Estimated by a model fitted to DFT

Crystal & Space group & Case & Theory & Remark & Result \\
\hline
4H-SiC & - & Ag–Ti complex (Ag_C–Ti_Si) & ML-HSE06 & shallow levels aren't counted & (+1/0) thermodynamic transition level above the valence band edge 0.89 eV \\
alpha-Al2O3 & - & Na–Y complex (Na_Al–Y_Al) & ML-predicted HSE06 & shallow levels aren't counted & (+2/+1) thermodynamic transition level above the valence band edge 0.34 eV \\
monoclinic HfO2 & - & Cu–N complex (Cu_i–N_i) & ML-predicted HSE06 & shallow levels aren't counted & (+1/0) thermodynamic transition level above the valence band edge 2.53 eV \\
α-quartz SiO2 & - & As–Mg complex (As_O–Mg_Si) & ML-HSE06 & shallow levels aren't counted & (+1/0) thermodynamic transition level above the valence band edge 3.52 eV \\
cubic In2O3 & - & La–Si complex (La_In–Si_In) & ML-HSE06 & shallow levels aren't counted & (+2/+1) thermodynamic transition level above the valence band edge 0.44 eV \\
beta-Ga2O3 & C2/m & As on O's site next to interstitial Li & ML-HSE06 & shallow levels aren't counted & (+2/+1) thermodynamic transition level above the valence band edge 2.15 eV \\
ZrSiO4 & I41/amd & Sr on Si's site next to interstitial Mn & ML-HSE06 & shallow levels aren't counted & (−1/−2) thermodynamic transition level above the valence band edge 5.33 eV \\
Ge & - & vacancy–N complex (V_Ge–N_i) & ML-estimated HSE06 & shallow levels aren't counted & (0/−1) thermodynamic transition level above the valence band edge 0.19 eV \\
bromellite (BeO) & - & F–W complex (F_O–W_Be) & ML-HSE06 & shallow levels aren't counted & (+1/−1) thermodynamic transition level above the valence band edge 6.49 eV \\
sinoite (Si2N2O) & - & Mn–S complex (Mn_Si–S_O) & estimated HSE06 & shallow levels aren't counted & (+2/+1) thermodynamic transition level above the valence band edge 0.53 eV \\
InGaZnO4 & P2/m & Ag on In's site next to Ca on Ga's site, an ordered alloy & estimated HSE06 & shallow levels aren't counted & (+1/0) thermodynamic transition level above the valence band edge 0.27 eV \\
zinc-blende GaP & F-43m & As on P's site next to Zn on Ga's site & surrogate HSE06 & shallow levels aren't counted & (0/−1) thermodynamic transition level above the valence band edge 0.12 eV \\
Si & - & S–Cr complex (S_Si–Cr_i) & ML-HSE06 & shallow levels aren't counted & (+2/+1) thermodynamic transition level above the valence band edge 0.1 eV \\
ZnTe & - & As–Na complex (As_Zn–Na_Zn) & ML-predicted HSE06 & shallow levels aren't counted & (0/−1) thermodynamic transition level above the valence band edge 1.39 eV \\
m-ZrO2 & - & F–Na complex (F_O–Na_i) & estimated HSE06 & shallow levels aren't counted & (+2/0) thermodynamic transition level above the valence band edge 4.81 eV \\
GaN & - & Mn–Sb complex (Mn_Ga–Sb_Ga) & ML-predicted HSE06 & shallow levels aren't counted & (+2/+1) thermodynamic transition level above the valence band edge 0.82 eV \\